Properties predicted by machine learning for real and hypothetical materials (not calculations)

Calculations on K12SiSn2Se4S8 [P-1] with ML-r²SCAN yield a B/G ratio of 1.9.

Calculations on Ca5Mg3Ga3Pt9 [R-3c] with ML-r²SCAN yield a B/G ratio of 2.3.

Calculations on Ca2(SO4)(OH)2 [P21] with ML-r²SCAN+U yield a B/G ratio of 2.0.

Calculations on Ta8Zn2In7SiP2N4 [P-6m2] with ML-r²SCAN yield a B/G ratio of 2.2.

Calculations on SrCa2Ti2In2 [R-3m] with ML-r²SCAN yield a B/G ratio of 1.6.

With ML-r²SCAN, we obtain for K2Hf(OH)6 [R-3] a B/G ratio of 1.7.

Calculations on ordered Zn0.5Cd0.5S [Pmc2_1] with ML-r²SCAN yield a B/G ratio of 2.9.

Calculations on La2ScSnC [P4/mmm] with ML-r²SCAN yield a B/G ratio of 1.5.

Calculations on Hg3CaSe4 [Pmn21] with ML-r²SCAN+rVV10 yield a B/G ratio of 4.9.

With ML-r²SCAN, we obtain for RbLi6(GaO3)2F [Pnma] a B/G ratio of 1.7.

Calculations on CeIr3B [Cm] with ML-r²SCAN yield a B/G ratio of 2.7.

With ML-r²SCAN, we obtain for Cu3O [Pm-3m] a B/G ratio of 6.3.